Estimated by a model fitted to DFT

Calculations on the tantalum–sulfur complex (TaIn–SP) in zinc-blende InP [F-43m] with estimated hybrid DFT (HSE06) yield an association energy (positive means attraction) for neutral pair from neutral constituents of 0.32 eV.
Calculations on diffusion of the Ta<sub>Ga</sub>-Vac<sub>Ga</sub> complex in zinc-blende GaSb (q=+2) with ML-estimated DFT (r2SCAN) yield a migration barrier of 1.82 eV.
With ML-hybrid DFT (HSE06), we obtain for the sodium–beryllium complex (NaIn–BeZn) in InGaZnO<sub>4</sub> (indium gallium zinc oxide) [P2/m] (ordered mixed crystal) (remark: shallow levels aren't counted) a (-1/-2) thermodynamic transition level above the valence band edge of 1.16 eV.
With ML-estimated hybrid DFT (HSE06), we obtain for C on B's site next to interstitial Li in BN [F-43m] an association energy (positive means attraction) for E<sub>F</sub> at midgap of -0.67 eV.
With ML-estimated DFT (r2SCAN), we obtain for interstitial aluminum (Al<sub>i</sub>) diffusion in bixbyite Y<sub>2</sub>O<sub>3</sub> (q=-1) a migration barrier of 1.31 eV.
With surrogate hybrid DFT (HSE06), we obtain for interstitial lanthanum (La<sub>i</sub>) diffusion in β-Si<sub>3</sub>N<sub>4</sub> (q=+1) a migration barrier of 0.47 eV.
Calculations on the antimony–carbon complex (SbGa–CO) in monoclinic Ga<sub>2</sub>O<sub>3</sub> with ML-hybrid DFT (HSE06) (remark: shallow levels aren't counted) yield a (+6/+2) thermodynamic transition level above the valence band edge of 1.66 eV.
With ML-estimated hybrid DFT (HSE06), we obtain for the carbon–platinum complex (C<sub>i</sub>–Pt<sub>C</sub>) in 4H-SiC [P6<sub>3</sub>mc] an association energy (positive means attraction) for neutral pair from neutral constituents of 2.58 eV.
Calculations on the sodium–fluorine complex (Na<sub>i</sub>–F<sub>O</sub>) in alpha-quartz SiO<sub>2</sub> [P3<sub>2</sub>21] with ML-predicted hybrid DFT (HSE06) yield an association energy (positive means attraction) for (F<sub>O</sub>-Na<sub>i</sub>)<sup>+2</sup> formed from F<sub>O</sub><sup>+1</sup> + Na<sub>i</sub><sup>+1</sup> of -1.07 eV.
Calculations on diffusion of the Si<sub>As</sub>-Vac<sub>As</sub> complex in zinc-blende AlAs (q=+2) with ML-DFT (r2SCAN) yield a migration barrier of 2.26 eV.
Calculations on C migration by the vacancy mechanism in Rh [Fm-3m] (fcc, on Rh's site, paired with a vacancy of Rh) with ML-DFT (r2SCAN) yield a migration barrier of 1.26 eV.
With ML-predicted hybrid DFT (HSE06), we obtain for interstitial zirconium (Zr<sub>i</sub>) diffusion in wurtzite GaN (q=+4) a migration barrier of 1.78 eV.
With ML-predicted hybrid DFT (HSE06), we obtain for the carbon–boron complex (CO–BAl) in α-Al<sub>2</sub>O<sub>3</sub> (remark: shallow levels aren't counted) a (+4/+3) thermodynamic transition level above the valence band edge of 2.08 eV.
Calculations on the vacancy–antimony complex (VS–SbMo) in 2H-MoS<sub>2</sub> [P6<sub>3</sub>/mmc] with ML-estimated hybrid DFT (HSE06) yield an association energy (positive means attraction) for (Sb<sub>Mo</sub>-Vac<sub>S</sub>)<sup>-1</sup> formed from Sb<sub>Mo</sub><sup>-1</sup> + Vac<sub>S</sub><sup>0</sup> of 0.39 eV.
Calculations on the manganese–germanium complex (Mn<sub>i</sub>–Ge<sub>Si</sub>) in diamond cubic Si [Fd-3m] with surrogate hybrid DFT (HSE06) (remark: shallow levels aren't counted) yield a (+2/+1) thermodynamic transition level above the valence band edge of 0.34 eV.
Calculations on interstitial palladium (Pd<sub>i</sub>) diffusion in bulk 2H-WS<sub>2</sub> (q=0) with estimated DFT (r2SCAN) yield a migration barrier of 0.93 eV.
Calculations on the lithium–indium complex (Li<sub>i</sub>–In<sub>Sn</sub>) in rutile SnO<sub>2</sub> [P4<sub>2</sub>/mnm] with surrogate hybrid DFT (HSE06) yield an association energy (positive means attraction) for E<sub>F</sub> at the CBM of 0.58 eV.
With estimated hybrid DFT (HSE06), we obtain for the sodium–nitrogen complex (Na<sub>i</sub>–N<sub>O</sub>) in Si<sub>2</sub>N<sub>2</sub>O [Cmc2<sub>1</sub>] (remark: shallow levels aren't counted) a (0/-2) thermodynamic transition level above the valence band edge of 6.02 eV.
Calculations on C on Ge's site next to Lu on Ge's site in diamond-cubic Ge [Fd-3m] with ML-estimated hybrid DFT (HSE06) yield an association energy (positive means attraction) for neutral pair from neutral constituents of 0.86 eV.
With estimated hybrid DFT (HSE06), we obtain for the niobium–hafnium complex (NbAl–HfAl) in w-AlN an association energy (positive means attraction) for (Hf<sub>Al</sub>-Nb<sub>Al</sub>)<sup>-2</sup> formed from Hf<sub>Al</sub><sup>-1</sup> + Nb<sub>Al</sub><sup>-1</sup> of 1.51 eV.
Calculations on the molybdenum–magnesium complex (MoZr–MgZr) in monoclinic ZrO<sub>2</sub> [P2<sub>1</sub>/c] with ML-predicted hybrid DFT (HSE06) yield an association energy (positive means attraction) for (Mg<sub>Zr</sub>-Mo<sub>Zr</sub>)<sup>-1</sup> formed from Mg<sub>Zr</sub><sup>-2</sup> + Mo<sub>Zr</sub><sup>+1</sup> of 0.58 eV.
Calculations on La on Hf's site next to Na on Hf's site in monoclinic HfO2 [P21/c] with ML-estimated hybrid DFT (HSE06) yield an association energy (positive means attraction) for (La<sub>Hf</sub>-Na<sub>Hf</sub>)<sup>+1</sup> formed from La<sub>Hf</sub><sup>0</sup> + Na<sub>Hf</sub><sup>+1</sup> of 0.8 eV.
With surrogate hybrid DFT (HSE06), we obtain for Cu on Si's site next to Sc on Hf's site in HfSiO4 [I41/amd] an association energy (positive means attraction) for (Cu<sub>Si</sub>-Sc<sub>Hf</sub>)<sup>-1</sup> formed from Cu<sub>Si</sub><sup>0</sup> + Sc<sub>Hf</sub><sup>-1</sup> of 0.33 eV.
With surrogate hybrid DFT (HSE06), we obtain for Ge on Ti's site next to a vacancy of Ti in anatase TiO2 [I41/amd] (remark: shallow levels aren't counted) a (+1/0) thermodynamic transition level above the valence band edge of 0.82 eV.
With surrogate hybrid DFT (HSE06), we obtain for a lanthanum-vacancy complex (VC–LaC) in diamond (C) (remark: shallow levels aren't counted) a (-2/-3) thermodynamic transition level above the valence band edge of 4.6 eV.
Calculations on the molybdenum–lanthanum complex (MoGa–LaIn) in CuAu-I ordered In<sub>0.5</sub>Ga<sub>0.5</sub>As [P-4m2] (ordered mixed crystal) with surrogate hybrid DFT (HSE06) yield an association energy (positive means attraction) for E<sub>F</sub> at the CBM of 0.04 eV.
With ML-predicted hybrid DFT (HSE06), we obtain for interstitial cobalt (Co<sub>i</sub>) diffusion in zinc-blende GaP (q=+1) a migration barrier of 0.76 eV.
With ML-predicted hybrid DFT (HSE06), we obtain for the sodium–nitrogen complex (NaCa–NF) in CaF<sub>2</sub> (calcium fluoride) [Fm-3m] (remark: shallow levels aren't counted) a (+2/+1) thermodynamic transition level above the valence band edge of 2.58 eV.
Calculations on Al on Mg's site next to interstitial Na in MgO [Fm-3m] with ML-estimated hybrid DFT (HSE06) yield an association energy (positive means attraction) for (Al<sub>Mg</sub>-Na<sub>i</sub>)<sup>+2</sup> formed from Al<sub>Mg</sub><sup>+1</sup> + Na<sub>i</sub><sup>+1</sup> of -0.35 eV.
Calculations on diffusion of the Si<sub>Te</sub>-Vac<sub>Te</sub> complex in zinc-blende ZnTe (q=-2) with surrogate hybrid DFT (HSE06) yield a migration barrier of 2.16 eV.
Calculations on the molybdenum–aluminum complex (MoZn–AlZn) in sphalerite (ZnS) with surrogate hybrid DFT (HSE06) yield an association energy (positive means attraction) for (Al<sub>Zn</sub>-Mo<sub>Zn</sub>)<sup>+3</sup> formed from Al<sub>Zn</sub><sup>+1</sup> + Mo<sub>Zn</sub><sup>+2</sup> of -0.75 eV.
Calculations on the copper–phosphorus complex (Cu<sub>i</sub>–P<sub>O</sub>) in ordered Hf<sub>0.5</sub>Zr<sub>0.5</sub>O<sub>2</sub> [Pc] (ordered mixed crystal) with ML-predicted hybrid DFT (HSE06) (remark: shallow levels aren't counted) yield a (+8/+7) thermodynamic transition level above the valence band edge of 1.17 eV.